Estimates, from a fitted model

Columns: ML-estimated static permittivity; ML-estimated volume per atom [Å³]; ML-estimated high-frequency permittivity
LiWBiSO8 = 26 12.7 4.2
GdLuO3 = 23 13.9 4.2
Na1.72Ag0.28MoO4 = 7.4 14.5 3.1
Sr2TbNbO6 = 29 14.2 4.2
CdF4 = 5.9 14.2 2.6
Ca2TiGe2P2O13 = 14 12.0 3.3
Pb2CuTeO6 = 26 13.4 5.2
Ni3MoO6 = 12 10.4 5.1
PbH5C2O4Br = 10 12.0 3.3
K2SrH14C4N6O8 = 5.3 10.6 2.4
Te3Br2 = 26 33 11
NdNbSe4 = 20 25 10
Bi(BSe2)3 = 14 23 7.4
ZrTaFeO6 = 32 11.5 5.1
Pr2NiPtO6 = 16 12.2 5.3
TiCu2O4 = 17 10.8 5.4